Estimates for ideal, clean interfaces

| compound | theory | remark | work of separation [J/m²] |
|---|---|---|---|
| film of MoO2(001) (P42/mnm) on CdBr2(0001) (P63mc) [4H polytype] | estimated r2SCAN+rVV10 | this method failed a lab check: work of separation | 0.44 |
| film of VIr3(111) (Pm-3m) on V5Si3(101) (I4/mcm) | estimated r2SCAN+rVV10 | - | 5.21 |
| SrO-terminated SrTiO3(001) covered by Al(111) | estimated r2SCAN+rVV10 | this method failed a lab check: a work of adhesion's change between two substrates | 1.13 |
| film of Sn(100) (I41/amd) on Fe3Al2Si3(001) (P-1) | estimated r2SCAN+rVV10 | this method failed a lab check: work of separation | 2.25 |
| film of TaB2(10-12) (P6/mmm) on Cr5B3(112) (I4/mcm) | estimated r2SCAN+rVV10 | - | 4.92 |
| PdSi(011) covered by Os(0001) | estimated r2SCAN+rVV10 | this method has passed no lab check, and failed one on pairs that react | 3.75 |
| film of YIr2(111) (Fd-3m) on ScB2(0001) (P6/mmm) | estimated r2SCAN+rVV10 | - | 5.67 |
| film of Bi2Ir2O7(110) (Fd-3m) on CrO2(100) (P42/mnm) | estimated r2SCAN+rVV10 | - | 1.43 |
| film of ScGe2(021) (Cmcm) on Cs2HgO2(101) (I4/mmm) | estimated r2SCAN+rVV10 | this method failed a lab check: work of separation | 0.39 |
| Fd-3m YIr2(110) on P-6m2 ZrTe(10-10) | estimated r2SCAN+rVV10 | - | 2.09 |
| film of SnSe(010) (Cmcm) on SiC(110) (F-43m) | estimated r2SCAN+rVV10 | - | 1.45 |
| film of Fe2O3(10-11) (R-3c) on Ca2Sn(100) (Pnma) | estimated r2SCAN+rVV10 | - | 2.6 |